Properties predicted by machine learning.

* LiAlO2 (P21/c): ML-GGA-PBEsol static dielectric constant κ 6.35
* AgScZrSe₂S₂(110) surface (P4₁22, No. 91): ML-r2SCAN meta-GGA valence band maximum below the vacuum level 5.76 eV
* Ba2ZnPtS5 (Cmc21): ML-r2SCAN+rVV10 electron effective mass 0.51 m_e
* Cs4PoI2 (Cmmm): ML-DD-r2SCANH with spin-orbit coupling estimated electronic band gap 2.97 eV
* Mo8P5 on AlN(000-1): ML-r2SCAN with HSE06 band edges (remark: this method failed a lab check) E_c − E_F at the interface 2.39 eV
* NbSe₂/ML SnS: ML-r2SCAN+rVV10 with HSE06 band edges (remark: this method failed a lab check) E_c − E_F at the interface 1.87 eV
* PdZr₁₅O₃₂ (P1, No. 1), neutral zirconium vacancy (V_Zr), Zr-rich: ML-r2SCAN meta-GGA defect formation enthalpy ΔH_f 14.16 eV
* BaSrZr₂S₆ (Pmc2₁, No. 26): an ML model of a calculation of effective masses (r2SCAN on HSE06+D3's structure, without spin-orbit coupling) average hole effective mass 1.23 m_e
* Mn₇W₂N₉ (P2₁, No. 4), at 300 K: ML-r2SCAN meta-GGA isotopically pure lattice thermal conductivity 10.7 W/m-K
* amorphous Co70Bi30 oxide: ML-r2SCAN meta-GGA (remark: a learned potential made the glass) static dielectric constant 18.4
* Co15Ni8B6 (Fm-3m), (210) surface: ML-r2SCAN meta-GGA surface energy per unit area 2.63 J/m2
* F-43m TiPtSn(110) on F-43m YPtSb(110): ML-r2SCAN+rVV10 with HSE06 band edges valence band offset ΔE_v (positive if lower in YPtSb) -0.56 eV
* Ga7AlO12 (P-1), C on O's site: ML-r2SCAN with HSE06 band edges (remark: further charges may be stable) (0/-) acceptor level above the valence band 2.82 eV
* AuGaTe (R-3m, No. 166): ML-r2SCAN meta-GGA estimated electronic band gap 0.00 eV
* GeSnO₄ (P3₁21, No. 152), Ge_Sn + Sn_Ge antisite pair, charge: 0: ML-r2SCAN meta-GGA total energy change on exchanging the positions of two nearby atoms 0.18 eV
* amorphous Si75Al18Ti7 oxide: ML-HSE06 hybrid DFT (remark: a learned potential made the glass) estimated electronic gap counting tail states 4.79 eV